Estimates, from a fitted model

Table. ML-estimated heat of formation [eV/atom].
Eu2H3Br, -1.17
Li4NbO3, -2.16
K2RbPrBr6, -2.12
Ca0.64Zn0.36O, -2.73
Yb2AlNi9, -0.36
NdN2, -1.04
MnCd, -0.01
CsSi2, -0.15
KReS4, -0.67
Ni4S, -0.18
NaSnF4, -2.70
Cs3CaH5, -0.40
AlGa3, -0.05
Li2W3O10, -2.27
TlCl3 (thallium trichloride), -0.82
Li5In3, -0.26